Learned estimates of DFT results for real and hypothetical materials (not first-principles results)

ML-r²SCAN run on Pt in the Al matrix (T = 800 K) finished: segregation free energy at grain boundaries (ΔF_seg) = -0.56 eV
ML-r2SCAN with HSE06 band edges run on Zn₂WO₄ [C2/c, No. 15], N dopant on an O site, at the allowed chemical potentials that minimize its formation energy (remark: further charges may be stable) finished: formation energy with the Fermi level at midgap = 0.49 eV
ML-r2SCAN+rVV10 run on MgGeP₂ (110) (I4̄2d) deposited on RbErO₂ (0001) (R3̄m) (remark: this method failed a lab check) finished: W_sep = 0.33 J m⁻²
ML-r²SCAN run on (110)-oriented Cu₃Te₂ surface [Cmcm, No. 63] finished: hydrogen adsorption energy calculated with the r²SCAN functional = 0.26 eV
ML-BEEF-vdW, on RPBE's structures run on (110)-oriented GaNi₇Se₁₂ surface [Im3̄, No. 204] finished: ΔE_ads of O* (DFT, BEEF-vdW) = 1.48 eV
ML-HSE06+SOC run on Ge/Si0.03125Ge0.96875 on Si0.25Ge0.75(110) (remark: this method failed a lab check) finished: valence band lineup (first layer measured from the second layer) = 0.04 eV
ML-r²SCAN run on Y3Be4Ru2 [C2/m] finished: ω_p = 3.24 eV
ML-r2SCAN+rVV10 run on Pr₂YN₃ [Immm, No. 71], neutral N-site vacancy, under nitrogen-rich conditions finished: formation energy E_f = 2.20 eV